{"formula": "In3AlSb4", "sg": "P-43m", "case": "Ge on Al's site", "xc": "ML-DFT-HSE06", "remark": "further charges may be stable", "(+1/0) defect level above the top of the valence band [eV]": 0.85}